## Ti2RhAl3 (10-10) (space group P6_3/mmc)
ML-r²SCAN results
work function φ: 3.9 eV

## Y2Os3Ir (10-11) (space group R-3m)
ML-r²SCAN results
work function φ: 2.9 eV